According to ML-r2SCAN+rVV10, SrCaMnSe3 in Cmcm has an electron effective mass of 0.70 m_e.
At the ML-PBEsol+U level, LiAg₃Ru₂O₆ in C2/m, No. 12 (remark: without LO-TO splitting) shows a highest zone-center phonon of 638 cm-1.
According to ML-HSE06, non-crystalline silicon yttrium oxynitride (Y/(Si+Y) = 0.22, N/(N+O) = 0.09) (remark: a learned potential made the glass) has a predicted gap with tail states of 5.10 eV.
According to ML-r2SCAN+rVV10 with HSE06 band edges, monolayer MoSi2N4 on TiSe2 (remark: this method failed a lab check) has an electron barrier of 1.79 eV.
At the ML-r2SCAN+rVV10 level, non-crystalline Al₀.₄₃N₀.₄₂H₀.₁₅ (2.165 g/cc) (remark: a learned potential made the glass) shows a Young's modulus of 184 GPa.
At the ML-r2SCAN with HSE06's shift level, non-crystalline Ta₀.₆Te₀.₂₂Ti₀.₁₈O₂.₃ (remark: a learned potential made the glass; this method failed a lab check) shows a predicted Tauc gap of 4.14 eV.
According to ML-r2SCAN+rVV10, the KTeOF₅ (113) surface in P4/nmm, No. 129 has an ionization potential of 8.60 eV.
According to ML-r2SCAN, Y₂ScZnN in P4/mmm, No. 123 has a bulk modulus of 94 GPa.
According to ML-RPBE, the ScPt₂Rh (100) surface in P4/mmm, No. 123 has an adsorption energy of N by RPBE of -0.18 eV.
According to ML-r2SCAN+rVV10 with HSE06 band edges, the CaGeN₂ (110) [I4̄2d]/MgSc₂S₄ (100) [Fd3̄m] heterojunction has a valence offset (film less substrate) of 0.32 eV.
At the ML-HSE06 level, N on In's site in In2GaFe2P8N3 in P1 (remark: further charges may be stable) shows a transition level above valence band (+1/0) of 0.56 eV.
According to ML-r2SCAN, Pd6Au5Ga in Immm has a predicted band gap of 0.00 eV.
At the ML-r2SCAN+rVV10 level, amorphous Ca50Al35La15 oxide (remark: a learned potential made the glass) shows a density of 3.61 g/cm³.
At the ML-r2SCAN level, CuIn₃Se₅ in Fdd2, No. 43 shows a mean lattice thermal conductivity with one isotope of each element at 300 K by the Boltzmann equation in r2SCAN of 1.97 W/(m K).
At the ML-r2SCAN+rVV10 level, amorphous In71Ga20Al9 oxide (remark: a learned potential made the glass) shows a Young's modulus of 111 GPa.
According to ML-r2SCAN+rVV10, Cd₂InAgTe₂Se₂ in P1, No. 1 has a mean lattice thermal conductivity with one isotope of each element at 300 K by the Boltzmann equation in r2SCAN of 1.34 W/(m K).